Surrogate-model predictions

When the Ta_Hf-P_O associate in monoclinic hafnium oxide [No. 14] is calculated with ML-estimated hybrid DFT (HSE06), the pair binding energy for (P_O–Ta_Hf)⁰ from P_O⁻ + Ta_Hf⁺ (positive means attraction) is 0.72 eV.
We ran ML-DFT (r2SCAN) on S migration by the interstitial mechanism in SiC [F-43m] (3C, charge +1) and found that its migration barrier is 1.85 eV.
We ran ML-estimated hybrid DFT (HSE06) on the H_i-Ni_Y associate in cubic yttrium oxide and found that its pair binding energy for (Ni_Y–H_i)⁰ from Ni_Y⁻ + H_i⁺ (positive means attraction) is 0.99 eV.
We ran ML-predicted hybrid DFT (HSE06) on Lu on Al's site next to N on O's site in θ-Al2O3 [C2/m] and found that its pair binding energy for (Lu_Al–N_O)³⁺ from Lu_Al⁰ + N_O³⁺ (positive means attraction) is 0.26 eV.
When the Fe_i-Bi_Si associate in silicon-I is calculated with ML-estimated hybrid DFT (HSE06) (remark: shallow levels aren't counted), the (+/0) thermodynamic transition level below the conduction band edge is 0.09 eV.
When the B_Si-As_Si associate in quartz (silica) [No. 154] is calculated with estimated hybrid DFT (HSE06), the pair binding energy for (As_Si–B_Si)⁰ from As_Si⁺ + B_Si⁻ (positive means attraction) is 1.44 eV.
We ran ML-estimated hybrid DFT (HSE06) on the Fe_i-La_Mo associate in 2H-molybdenum disulfide and found that its pair binding energy for (La_Mo–Fe_i)⁺ from La_Mo⁻ + Fe_i²⁺ (positive means attraction) is 1.07 eV.
When the Sr_Ga-Al_Ga associate in zinc-blende gallium arsenide is calculated with estimated hybrid DFT (HSE06) (remark: shallow levels aren't counted), the (0/-) thermodynamic transition level above the valence band edge is 0.15 eV.
When the Y_Ga-W_Ga associate in alpha-gallium nitride is calculated with surrogate hybrid DFT (HSE06), the pair binding energy for neutral pair from neutral constituents (positive means attraction) is 0.22 eV.
We ran ML-predicted hybrid DFT (HSE06) on the N_O-C_O associate in hexagonal lanthanum oxide and found that its pair binding energy for (C_O–N_O)³⁻ from C_O²⁻ + N_O⁻ (positive means attraction) is -0.25 eV.
We ran surrogate hybrid DFT (HSE06) on the Co_i-Mn_Zr associate in monoclinic zirconia and found that its pair binding energy for (Mn_Zr–Co_i)²⁺ from Mn_Zr⁰ + Co_i²⁺ (positive means attraction) is 0.67 eV.
We ran ML-estimated hybrid DFT (HSE06) on the Ta_Si-Si_N associate in beta-silicon nitride (remark: shallow levels aren't counted) and found that its (4+/3+) thermodynamic transition level above the valence band edge is 0.73 eV.
When Fe migration by the vacancy mechanism in ZnSe [F-43m] (zinc-blende, on Zn's site, paired with a vacancy of Zn, charge +1) is calculated with ML-estimated DFT (r2SCAN), the migration barrier is 1.65 eV.
When the C_i-O_Se associate in 2H-tungsten diselenide is calculated with ML-hybrid DFT (HSE06), the pair binding energy for (O_Se–C_i)⁻ from O_Se⁰ + C_i⁻ (positive means attraction) is 0.55 eV.
When the K_i-Be_i associate in zinc-blende indium phosphide [No. 216] is calculated with ML-estimated hybrid DFT (HSE06), the pair binding energy for (Be_i–K_i)⁺ from Be_i⁰ + K_i⁺ (positive means attraction) is 0.28 eV.
We ran surrogate hybrid DFT (HSE06) on cobalt diffusing interstitially in IGZO (InGaZnO4) [No. 10] (ordered crystalline, q = 0) and found that its migration barrier is 0.43 eV.
We ran surrogate hybrid DFT (HSE06) on the Na_i-Va_N associate in wurtzite aluminum nitride [No. 186] (remark: shallow levels aren't counted) and found that its (4+/2+) thermodynamic transition level below the conduction band edge is 5.28 eV.
We ran ML-hybrid DFT (HSE06) on F on Sb's site next to a vacancy of Ga in zinc-blende GaSb [F-43m] (remark: shallow levels aren't counted) and found that its (0/-) thermodynamic transition level above the valence band edge is 0.14 eV.
When ruthenium diffusing interstitially in aluminum arsenide (AlAs) [No. 216] (zinc-blende, q = +1) is calculated with estimated hybrid DFT (HSE06), the migration barrier is 1.04 eV.
When the N_i-S_O associate in bixbyite indium oxide [No. 206] is calculated with estimated hybrid DFT (HSE06) (remark: shallow levels aren't counted), the (3+/+) thermodynamic transition level above the valence band edge is 1.54 eV.
When vacancy-mediated zirconium diffusion on the boron sublattice in boron arsenide (BAs) [No. 216] (zinc-blende, q = +2) is calculated with ML-estimated DFT (r2SCAN), the migration barrier is 4.04 eV.
When the Va_B-Cl_N associate in h-boron nitride is calculated with surrogate hybrid DFT (HSE06) (remark: shallow levels aren't counted), the (-/2-) thermodynamic transition level above the valence band edge is 5.42 eV.
When the Va_Ge-Te_Ge associate in diamond-cubic germanium [No. 227] is calculated with ML-hybrid DFT (HSE06) (remark: shallow levels aren't counted), the (+/0) thermodynamic transition level above the valence band edge is 0.02 eV.
When the Ga_O-B_Ge associate in quartz-type germanium dioxide is calculated with surrogate hybrid DFT (HSE06), the pair binding energy for (B_Ge–Ga_O)²⁻ from B_Ge⁻ + Ga_O⁻ (positive means attraction) is -0.18 eV.
We ran ML-predicted hybrid DFT (HSE06) on the Li_i-Si_W associate in 2H-tungsten disulfide [No. 194] (remark: shallow levels aren't counted) and found that its (0/-) thermodynamic transition level above the valence band edge is 0.14 eV.
When Ru on C's site next to interstitial Fe in C [Fd-3m] is calculated with ML-hybrid DFT (HSE06), the pair binding energy for (Ru_C–Fe_i)³⁺ from Ru_C²⁺ + Fe_i⁺ (positive means attraction) is -1.07 eV.
We ran ML-estimated hybrid DFT (HSE06) on Mg on Ti's site next to P on O's site in anatase TiO2 [I41/amd] (remark: shallow levels aren't counted) and found that its (+/3-) thermodynamic transition level above the valence band edge is 2.96 eV.
When boron diffusing interstitially in cuprous oxide (Cu2O) [No. 224] (cuprite, q = +3) is calculated with ML-predicted DFT (r2SCAN), the migration barrier is 0.85 eV.
When platinum diffusing interstitially in beryllium oxide (BeO) [No. 186] (wurtzite, q = +2) is calculated with ML-predicted hybrid DFT (HSE06), the migration barrier is 1.77 eV.
When the S_O-Ge_Zr associate in ordered Hf0.5Zr0.5O2 [No. 7] (alloy with ordered site occupancy) is calculated with ML-hybrid DFT (HSE06), the pair binding energy for (Ge_Zr–S_O)²⁺ from Ge_Zr⁰ + S_O²⁺ (positive means attraction) is 1.44 eV.